Approximate values from a learned model for known or invented materials.

When a C-on-O substitution in monoclinic La₂ScAlO₆ in P2₁/c (in the growth limit that most favours this defect) is calculated with ML-r2SCAN with HSE06 band edges (remark: further charges may be stable), the formation energy for EF in the middle of the band gap is 3.72 eV.